1. SrHf(AlO3)2 [R-3c]: ML-r2SCAN meta-GGA effective hole mass along the crystallographic c axis 2.51 m_e
2. Ca6Si2Pd12Au3 [Pm]: ML-r2SCAN meta-GGA stiffness matrix element C44 35.8 GPa
3. ZrVMo [Imma]: ML-r2SCAN meta-GGA stiffness matrix element C44 45.0 GPa
4. YPtGa3 [I-4m2]: ML-r2SCAN meta-GGA R at λ = 650 nm 50.8 %
5. MgNb₂Co₃Bi₃ [Cc]: ML-r²SCAN+rVV10 shifted to the HSE06 gap long-wavelength birefringence 0.043
6. Sc3Mn2Ge3 [Cmcm]: ML-r2SCAN meta-GGA Debye-averaged speed of sound 3.75 km/s
7. KNaSnCl6 [P312]: ML-r²SCAN+rVV10 shifted to the HSE06 gap refractive index n_c at 589 nm 1.67
8. C₁₄H₁₁N₂NdS₁₁ [P-1]: ML-r²SCAN+rVV10 shifted to the HSE06 gap direct-transition absorption coefficient α(589 nm) 0.2 per μm
9. K₄SiSe₄ [P4₂/nmc]: ML-r²SCAN+rVV10 estimated E_g^dir 2.91 eV
10. Li4TiSe4 [Pnma]: ML-r2SCAN meta-GGA constant-volume specific heat capacity at 298 K 0.523 J/(g K)
11. SrPd₉Ga₃ [C2/m]: ML-r2SCAN meta-GGA imaginary part of the interband dielectric function at 1.5 eV 23.1
12. Cs₆Pu₇Tl₇PbSe₃₂ [C2/c]: ML-r²SCAN + SOC hole-band spin splitting 0.00 meV
13. MgZr₅Pd₂Rh₂ [P1]: ML-r2SCAN meta-GGA volume-normalized absorption cross section of a small nanosphere in water (400–700 nm) 15.7 μm²/μm³
14. Sr₄Y₃Mg₂Br₃O₉ [P4/nmm]: ML-r²SCAN+rVV10 shifted to the HSE06 gap n(589 nm) 1.89
15. Mg8Ga3In2 [Cmmm]: ML-r2SCAN meta-GGA unscreened intraband plasma energy 4.32 eV
16. P₂H₆CdCl₂N₁₀ [P2₁/c]: ML-r²SCAN+rVV10 stiffness matrix element C44 18.3 GPa